Estimates, from a fitted model

For each compound: ML-estimated energy gap [eV]; ML-estimated enthalpy of formation [eV per atom]; ML-estimated Debye temperature [K]; ML-estimated static dielectric constant
Pr3WO6Br3: 3.27, -2.96, 290, 18
cesium gold silver bromide (CsAu0.7Ag0.3Br3): 1.46, -1.04, 120, 12
neodymium yttrium manganese oxide (Nd0.5Y1.5Mn2O7): 1.75, -2.89, 590, 20
Ba2Ge2MnOS6: 3.15, -1.49, 240, 9
KYSnS4: 2.52, -1.45, 220, 11
calcium sodium molybdenum oxide (Ca5Na2Mo3O15): 3.46, -2.68, 430, 12
SrMg2Bi2 intermetallic: 0.44, -0.68, 230, 16
SmSBr0.3I0.7: 3.02, -2.13, 170, 11
chromium yttrium copper sulfide (Cr0.6Y1.4CuS4): 1.21, -1.46, 300, 14
GaGeZn7N7: 2.07, -0.31, 490, 12
OTe0.3S0.7: 3.12, -0.92, 220, 11
Ag3SBr0.26I0.74: 1.02, -0.20, 140, 15
InN0.08P0.92: 1.07, -0.30, 300, 13
Ba0.05Pb0.95Bi4Te4S3: 0.26, -0.29, 170, 100
Na0.5Co0.97Fe0.03O2: 1.00, -1.44, 410, 10
rubidium mercury gallium sulfide (RbHg4Ga5S12): 2.56, -0.73, 210, 13